1. P4/nmm PbClF(001)/C2/m Ga2O3(100) heterostructure: ML-r2SCAN+rVV10 with HSE06 band edges VBO (PbClF relative to Ga2O3) -0.3 eV
2. F-43m ZnTe(110)/R-3m NaScO2(0001) heterostructure: ML-r2SCAN+rVV10 with HSE06 band edges VBO (ZnTe relative to NaScO2) -1.1 eV
3. R-3 ZnPtF6(01-12) on P63/mmc MoTe2(0001): ML-r2SCAN+rVV10 with HSE06 band edges VBO (ZnPtF6 relative to MoTe2) -3.6 eV
4. Pnma LaLuO3(100)/Cmcm Al2TiO5(010) heterostructure: ML-r2SCAN+rVV10 with HSE06 band edges VBO (LaLuO3 relative to Al2TiO5) 0.6 eV
5. P42/mnm TiO2(110) on P213 FeSi(100): ML-r2SCAN+rVV10 with HSE06 band edges VBO (TiO2 relative to FeSi) -2.3 eV
6. P4/nbm BaAl2Te4(100)/Fm-3m PbTe(100) heterostructure, coincidence cell 2: ML-r2SCAN+rVV10 with HSE06 band edges VBO (BaAl2Te4 relative to PbTe) -1.1 eV
7. Pnma Sr3SiO(010)/Pnma SrSnO3(010) heterostructure: ML-r2SCAN+rVV10 with HSE06 band edges VBO (Sr3SiO relative to SrSnO3) 3.9 eV
8. Fm-3m PbSe(110)/P42/mnm MgF2(100) heterostructure: ML-r2SCAN+rVV10 with HSE06 band edges VBO (PbSe relative to MgF2) 6.3 eV
9. R-3m RbLuS2(10-14)/P-3m1 Rb2PtC2(10-10) heterostructure: ML-r2SCAN+rVV10 with HSE06 band edges VBO (RbLuS2 relative to Rb2PtC2) -2.5 eV
10. P4/nmm NdSF(001) on C2/m Ga2O3(100): ML-r2SCAN+rVV10 with HSE06 band edges (remark: 4f levels left out) VBO (NdSF relative to Ga2O3) 0.9 eV
11. I4/mmm Rb2CaH4(001) on Pnma YCuS2(100): ML-r2SCAN+rVV10 with HSE06 band edges VBO (Rb2CaH4 relative to YCuS2) -0.2 eV
12. Fm-3m GeTe(111)/Pnma SrCO3(101) heterostructure: ML-r2SCAN+rVV10 with HSE06 band edges VBO (GeTe relative to SrCO3) 3.3 eV
13. F-43m SiC(100)/P63/mmc BN(0001) heterostructure: ML-r2SCAN+rVV10 with HSE06 band edges VBO (SiC relative to BN) 0.8 eV
14. Pnma Mg2SiO4(101) on P31c Si3N4(10-10): ML-r2SCAN+rVV10 with HSE06 band edges VBO (Mg2SiO4 relative to Si3N4) -1.7 eV
15. R-3 BaSnF6(01-12)/F-43m ScNiBi(110) heterostructure: ML-r2SCAN+rVV10 with HSE06 band edges VBO (BaSnF6 relative to ScNiBi) -6.9 eV
16. R3m BaTiO3(11-20)/P43212 ZnP2(001) heterostructure: ML-r2SCAN+rVV10 with HSE06 band edges VBO (BaTiO3 relative to ZnP2) -2.7 eV
17. P42/nmc ZrO2(001) on Pbam PbZrO3(001): ML-r2SCAN+rVV10 with HSE06 band edges VBO (ZrO2 relative to PbZrO3) -1.4 eV
18. I41/amd YVO4(100)/P-3m1 CaMg2Sb2(0001) heterostructure: ML-r2SCAN+rVV10 with HSE06 band edges VBO (YVO4 relative to CaMg2Sb2) -4.3 eV
19. P-3m1 Nb2C2Se(01-11)/P63cm GdInO3(11-20) heterostructure: ML-r2SCAN+rVV10 with HSE06 band edges (remark: 4f levels left out) VBO (Nb2C2Se relative to GdInO3) 2.5 eV
20. F-43m SiC(110)/I41/a BaMoO4(112) heterostructure: ML-r2SCAN+rVV10 with HSE06 band edges VBO (SiC relative to BaMoO4) 3.1 eV
21. P41212 SiO2(001) on Pcca BiGaO3(001), fit 3: ML-r2SCAN+rVV10 with HSE06 band edges VBO (SiO2 relative to BiGaO3) -2.2 eV
22. P-3m1 AgScSe2(10-10)/C2/m Zn2V2O7(021) heterostructure: ML-r2SCAN+rVV10 with HSE06 band edges VBO (AgScSe2 relative to Zn2V2O7) 2.9 eV
23. Pnma YAlO3(110)/Pm-3m CsAu(110) heterostructure: ML-r2SCAN+rVV10 with HSE06 band edges VBO (YAlO3 relative to CsAu) -3.0 eV
24. Fm-3m KI(100)/Pmn21 Te2SO7(010) heterostructure: ML-r2SCAN+rVV10 with HSE06 band edges VBO (KI relative to Te2SO7) 3.3 eV